Calculated results with some random noise added

[approximate HSE] rhombohedral LaAlO3, magnesium-magnesium pair (Mg_Al–Mg_Al) (remark: the host may rearrange around Mg_Al–Mg_Al(+1)): E_bind for (Mg_Al–Mg_Al)^+ formed from Mg_Al^0 + Mg_Al^+ (positive if bound) = 0.82 eV
[approximate HSE] quartz (SiO2) (P3221), aluminum-tin pair (Al_Si–Sn_Si) (remark: some electrons of Al_Si–Sn_Si(-2) may be the host's own): E_bind for (Al_Si–Sn_Si)^2- formed from Al_Si^- + Sn_Si^- (positive if bound) = -1.41 eV
[approximate HSE] HfSiO4 (I41/amd), boron-vacancy pair (B_Si–Va_O): E_bind for (B_Si–Va_O)^0 formed from B_Si^- + Va_O^+ (positive if bound) = 1.71 eV
[approximate HSE] 4H-SiC (P63mc), beryllium-germanium pair (Be_Si–Ge_Si): E_bind for (Be_Si–Ge_Si)^0 formed from Be_Si^0 + Ge_Si^0 (positive if bound) = 0.17 eV